Output of a DFT surrogate for possibly hypothetical materials (not simulated directly).

We ran ML-r2SCAN meta-GGA on V6ScSi (Pm-3) and found that its bulk modulus K is 157 GPa.

When a Cu-on-Li antisite in GaLiCu2O4 (P-3m1) is calculated with ML-HSE06 hybrid DFT (remark: further charges may be stable), the donor level (0/+1) above E_v is 1.3 eV.

We ran ML-r2SCAN meta-GGA on Al8NiBa3O16 (Cm) and found that its formation energy is -3.2 eV per atom.

When Ta4SnO11 (P2/c) is calculated with ML-r2SCAN meta-GGA, the formation energy is -2.9 eV per atom.